Calculated results with some random noise added

[approximate HSE06] monoclinic HfO2, one Nb atom in place of a host Hf atom paired with La on the Hf sublattice at nearest-neighbour distance: E_B (neutral) = 3.64 eV
[approximate HSE06] α-Al2O3 (R-3c), substitutional N on the O site directly beside Hf on the Al sublattice: binding energy associated with Hf_Al(-1) + N_O(-1) → Hf_Al–N_O(-2) = -0.29 eV
[approximate HSE06] 4H-SiC, H_i interstitial beside silicon replacing a carbon atom: binding energy (positive if they attract) (Fermi level at mid-gap) = 0.41 eV
[approximate HSE06] monoclinic ZrO2, Sr at a site normally held by Zr immediately neighbouring one F atom in an interstitial position (remark: Sr_Zr–F_i(0) can rearrange into a lower defect; the host may rearrange around Sr_Zr–F_i(0); Sr_Zr–F_i can rearrange into a lower defect; the host may rearrange around Sr_Zr(0); the host may rearrange around F_i(0); F_i can rearrange into a lower defect): energy released by the reaction Sr_Zr(0) + F_i(0) → Sr_Zr–F_i(0) = 2.08 eV